Surrogate-model predictions

## P213 ZrOS(110) on Cmc21 Sr2Nb2O7(010)
ML-predicted r2SCAN+rVV10 results
work of separation: 1.29 J m⁻²

## film of HfRu(100) [Pm$\bar{3}$m] on CaMoO$_{4}$(001) [I4$_{1}$/a]
ML-predicted r2SCAN+rVV10 results
remark: this method failed a lab check: work of separation
work of separation: 2.74 J m⁻²

## film of LaH$_{2}$(111) [Fm$\bar{3}$m] on NaLuS$_{2}$(0001) [R$\bar{3}$m]
ML-predicted r2SCAN+rVV10 results
remark: this method failed a lab check: work of separation
work of separation: 0.54 J m⁻²

## film of NbAu$_{2}$(10$\bar{1}$0) [P6/mmm] on YSi(001) [Cmcm]
ML-predicted r2SCAN+rVV10 results
work of separation: 3.12 J m⁻²

## film of YH$_{2}$(110) [Fm$\bar{3}$m] on TaNi$_{2}$(001) [I4/mmm]
ML-predicted r2SCAN+rVV10 results
work of separation: 2.54 J m⁻²

## film of TiSi$_{2}$(010) [Cmcm] on ScNbO$_{4}$(010) [P2/c]
ML-predicted r2SCAN+rVV10 results
remark: this method failed a lab check: work of separation
work of separation: 2.13 J m⁻²

## film of PtSe$_{2}$(0001) [P$\bar{3}$m1] on ScB$_{2}$(10$\bar{1}$1) [P6/mmm]
ML-predicted r2SCAN+rVV10 results
work of separation: 1.18 J m⁻²

## Os(0001) on a LaAlO$_{3}$(11$\bar{2}$0) substrate
ML-predicted r2SCAN+rVV10 results
remark: this method failed a lab check: a work of adhesion's change between two substrates
work of separation: 1.54 J m⁻²

## Ag(111) on a KMgF$_{3}$(110) substrate
ML-predicted r2SCAN+rVV10 results
remark: this method failed a lab check: a work of adhesion's change between two substrates
work of separation: 0.42 J m⁻²

## film of Ni$_{2}$In$_{3}$(0001) [P$\bar{3}$m1] on CuPN$_{2}$(100) [I$\bar{4}$2d]
ML-predicted r2SCAN+rVV10 results
remark: this method failed a lab check: work of separation
work of separation: 2.82 J m⁻²

## film of SrAg$_{5}$(0001) [P6/mmm] on Sb$_{2}$Te(0001) [P$\bar{3}$m1]
ML-predicted r2SCAN+rVV10 results
work of separation: 1.02 J m⁻²

## Pm-3m YPd3(100) on I41/a BaWO4(001)
ML-predicted r2SCAN+rVV10 results
remark: this method failed a lab check: work of separation
work of separation: 1.23 J m⁻²

## film of Si(111) [Fd$\bar{3}$m] on Bi$_{4}$O$_{7}$(010) [P$\bar{1}$]
ML-predicted r2SCAN+rVV10 results
work of separation: 2.2 J m⁻²

## film of NiS(11$\bar{2}$0) [R3m] on Mo$_{2}$B(001) [I4/mcm]
ML-predicted r2SCAN+rVV10 results
work of separation: 3.46 J m⁻²

## Ni(001) on a ZrC(110) substrate
ML-predicted r2SCAN+rVV10 results
remark: this method has passed no lab check, and failed one on pairs that react
work of separation: 4.62 J m⁻²

## film of NiB(111) [Cmcm] on LaOCl(001) [P4/nmm]
ML-predicted r2SCAN+rVV10 results
remark: this method failed a lab check: work of separation
work of separation: 0.36 J m⁻²